Estimated by a model fitted to DFT

Pm-3m NiAl(110) on Fm-3m Ag(111); surrogate r2SCAN+rVV10; work of separation 2.37 J m⁻²
film of LiGa(110) on ZrCoBi(110); surrogate r2SCAN+rVV10 (remark: this method failed a lab check: work of separation); work of separation 2.41 J m⁻²
film of TaNi2(110) on RuO2(101); surrogate r2SCAN+rVV10; work of separation 3.81 J m⁻²
P6222 NbGe2(0001) on Fm-3m Rb2O(111); surrogate r2SCAN+rVV10 (remark: this method failed a lab check: work of separation); work of separation 0.53 J m⁻²
film of NdHg(111) on GaP(110); surrogate r2SCAN+rVV10 (remark: this method failed a lab check: work of separation); work of separation 1.65 J m⁻²
Na(110) on a B-terminated Mo2B(001) (CuAl2 structure) substrate; surrogate r2SCAN+rVV10 (remark: this method has passed no lab check, and failed one on pairs that react); work of separation 1.63 J m⁻²
film of InSe(0001) [P63/mmc] on PbI2(0001) [4H polytype]; surrogate r2SCAN+rVV10; work of separation 0.16 J m⁻²
film of Dy(0001) on NaRhO2(0001); surrogate r2SCAN+rVV10 (remark: this method failed a lab check: work of separation); work of separation 1.6 J m⁻²